Estimates for ideal, clean interfaces

monoclinic CoGe(100) on top of tetragonal PdSe(100) was studied in surrogate r²SCAN+rVV10 (remark: this method failed a lab check: work of separation), where its W_sep equals 1.9 J m⁻².

L12 ScRh3(100) on top of cubic ZnS(100) was studied in surrogate r²SCAN+rVV10 (remark: this method failed a lab check: work of separation), where its W_sep equals 2.76 J m⁻².

pyrite-type CuS2(100) on top of cubic V3Sn(100) was studied in surrogate r²SCAN+rVV10, where its W_sep equals 3.59 J m⁻².

Within surrogate r²SCAN+rVV10, Os(0001) on BN(110) (zinc blende type) (remark: this method failed its lab check) is found to have a W_sep of 2.35 J m⁻².

α2-Ti3Al(10-10) on top of trigonal CaZn2As2(0001) was studied in surrogate r²SCAN+rVV10 (remark: this method failed a lab check: work of separation), where its W_sep equals 2.47 J m⁻².

Within surrogate r²SCAN+rVV10, orthorhombic Y3TaO7(110) on top of orthorhombic Cd2GeAs4(100) is found to have a W_sep of 0.9 J m⁻².

cubic TmMg(100) on top of tetragonal AuI(001) was studied in surrogate r²SCAN+rVV10 (remark: this method failed a lab check: work of separation), where its W_sep equals 2.19 J m⁻².

Within surrogate r²SCAN+rVV10, tetragonal TiH2(101) on top of hexagonal Ta4AlC3(0001) is found to have a W_sep of 4.19 J m⁻².

Within surrogate r²SCAN+rVV10, Im-3m Cr(110) on Fm-3m Pt(100) is found to have a W_sep of 5.77 J m⁻².

Within surrogate r²SCAN+rVV10, hexagonal Tb(10-10) on top of cubic RbH(100) (remark: this method failed a lab check: work of separation) is found to have a W_sep of 0.59 J m⁻².

orthorhombic NiGe(101) on top of trigonal CaI2(0001) was studied in surrogate r²SCAN+rVV10 (remark: this method failed a lab check: work of separation), where its W_sep equals 0.25 J m⁻².

hexagonal YGa2(10-11) on top of hexagonal PtSn(10-10) was studied in surrogate r²SCAN+rVV10, where its W_sep equals 1.85 J m⁻².